Values estimated by a neural network for possibly hypothetical materials (not calculations):

monoclinic Ca$_3$BSe$_2$ClO$_8$ (P2$_1$/c); ML-PBE0; high-frequency dielectric constant ε$_∞$: 2.8
Pr4Nd3YMo8N24 (P21/m); ML-r2SCANh; high-frequency dielectric constant ε$_∞$: 7.3
triclinic CuGaGe$_2$S$_5$ (P1); ML-r2SCAN and r2SCAN+rVV10; high-frequency dielectric constant ε$_∞$: 7.1
trigonal IrInLaO$_6$ (P$\bar{3}$1c); ML-r2SCAN and HSE06; high-frequency dielectric constant ε$_∞$: 5.5
Zn4As6N12Se (I-43m); ML-HSE06; high-frequency dielectric constant ε$_∞$: 4.7
monoclinic PbBaK$_2$Cl$_6$ (P2$_1$/c); ML-r2SCAN; ε$_{elec}$ from r2SCAN: 2.8
tetragonal Ti$_2$SrPo$_2$O$_{10}$ (I4$_1$/a); ML-HSE06; high-frequency dielectric constant ε$_∞$: 5.2
orthorhombic Mg$_2$CaBa$_3$H$_{12}$ (Pcca); ML-HSE06; high-frequency dielectric constant ε$_∞$: 4.0
Li2NiW2O8 (P-1); ML-HSE06; high-frequency dielectric constant ε$_∞$: 4.2
Sm₄CuO₇ (C2/m, No. 12); ML-r2SCAN and HSE06; high-frequency dielectric constant ε$_∞$: 4.4
ZnBe3Se4 (P-43m); ML-HSE06; high-frequency dielectric constant ε$_∞$: 5.7
orthorhombic CdAsP (Pna2$_1$); ML-r2SCANh; high-frequency dielectric constant ε$_∞$: 9